- HfGeSe6 (C2/m, no. 12): ML-r2SCAN and r2SCAN+rVV10 refractive index anisotropy (Δn) 1.338